Estimates for ideal, clean interfaces

ML-r²SCAN+rVV10 predicts that Sc2S3 (001) (Fddd) deposited on ScNbO4 (110) (P2/c) has a work of separation of 0.84 J/m².
ML-r²SCAN+rVV10 predicts that I4/mmm Hf3Te2(001) on P63/m PrBr3(10-11) (remark: this method failed a lab check: work of separation) has a work of separation of 0.2 J/m².